LaY2Cu3Pt3 (Cmcm); ML-r²SCAN+rVV10; resistivity–mean free path product (ρλ) 19.6 ×10⁻¹⁶ Ω m²
MgCu2Zn2 (R-3m); ML-DFT-r2SCAN; ρλ along the worst axis 10.1 ×10⁻¹⁶ Ω m²
RbTlMgF₄ (rubidium thallium magnesium fluoride) (I4mm); ML-DFT-r2SCAN; cohesive energy including spin-orbit coupling 4.12 eV/atom
Pt₆Ru₂IrCo₄U₂ (I4mm); ML-DFT-r2SCAN; lowest Drude plasma frequency 2.19 eV
C17H15Ni3S2 (P-1); ML-r²SCAN+rVV10; electron DOS effective mass 6.0 m₀
Cr₂Sc₂C (chromium scandium carbide) (R3̄m); ML-DFT-r2SCAN; elastic tensor component C11 207 GPa
Sr3(VO)2(AsO4)4 (P-1); ML-r²SCAN shifted to the HSE06 gap; Abbe coefficient 24.0
BaMg₅Ge₃ (barium magnesium germanide) (Cmcm); ML-DFT-r2SCAN; 633 nm reflectance 52.6 %